Machine-learning estimates, not calculations

| formula | functional | remark | work of separation [J m⁻²] |
|---|---|---|---|
| Fm-3m HoTe(100) grown on F-43m CdTe(100) | estimated r²SCAN+rVV10 | this method failed a lab check: work of separation | 0.6 |